Estimates, from a fitted model

# ML-estimated hardness [gigapascals]
Ho$_{1.85}$Dy$_{0.15}$O$_{3}$ | 8.5
CrIn3As4 | 3.35
Cs$_{2}$F$_{4}$Pt | 1.35
Cu$_{0.0255}$Ag$_{0.0045}$Te$_{2.94}$As$_{1.94}$ | 1.44
Cu$_{5}$Ge | 5.4
YGe2 | 3.20
AgAsRh | 2.79
Co$_{2}$NdTi | 4.81